# Learned estimates of DFT results for known or invented materials

Calculations on Co10Ca3Sr2O20 (space group Cm, no. 8) with ML-r2SCAN yield a clamped-ion dielectric permittivity ε(∞) of 6.15.
With ML-r2SCAN, we obtain for a Cu8Bi7GeS16(001) slab (space group Pm, no. 6) a r²SCAN ΔE_ads(H) of -0.24 eV.
With ML-HSE06, we obtain for substitutional Ge on the N site in BaSi6N8 (space group Imm2, no. 44) (remark: further charges may be stable) a (+/0) charge transition level above the VBM of 1.67 eV.
With ML-r2SCAN, we obtain for an In2VHf3C2(0001) slab (space group P3m1, no. 156) an electron work function of 4.43 eV.